At the ML-r2SCAN+U+rVV10 level, Rb2MnF5 (P4/mmm) shows a formation energy per atom of -2.96 eV/atom.

At the ML-DFT (r2SCAN) level, HfTi2In2Cu5Ag (Cm, no. 8) shows a formation energy per atom of -0.15 eV/atom.